# Neural-network predictions for real and hypothetical materials (not first-principles results)

Within ML-r2SCAN+rVV10, Br6CdZr (P-31c) is found to have a mh* of 3.19 m_0.

single-layer h-BN in contact with indium (101) was studied in ML-r2SCAN+rVV10 with HSE06 band edges (remark: this method failed a lab check), where its n-SBH equals 2.52 eV.